Output of a DFT surrogate for real and hypothetical materials (not calculations).

compound, symmetry, system, theory, 100 × τ_4ph⁻¹/τ_total⁻¹ for heat-carrying modes
Al2Se2S, P4bm, T = 300 K, ML-r²SCAN+rVV10, 18.1
SrMgP3O2N5, P21/c, T = 300 K, ML-DFT (r2SCAN), 7.1
CaAsSi2O6, Cm, at 300 K, ML-r²SCAN+U, 11.1
Rb4GeSiSe6, Cm, T = 300 K, ML-r²SCAN+rVV10, 19.9